Estimated by a model fitted to DFT

interface between Y(0001) and Ta-terminated TaN(10−12) (tungsten carbide structure); surrogate r²SCAN+rVV10 (remark: this method has passed no lab check, and failed one on pairs that react); ideal work of separation (W_sep): 2.81 J m⁻²